Surrogate-model predictions

We ran ML-predicted r2SCAN on Zr atom at an interstitial site in charge state +2 in GaN (wurtzite) and found that its migration barrier is 1.8 eV.

When a single N atom replacing O with Mo substituting for Zr as its nearest neighbour in monoclinic ZrO2 [P21/c] is calculated with ML-predicted HSE06, the reaction energy gain for Mo_Zr(0) + N_O(-1) → Mo_Zr–N_O(-1) is 0.19 eV.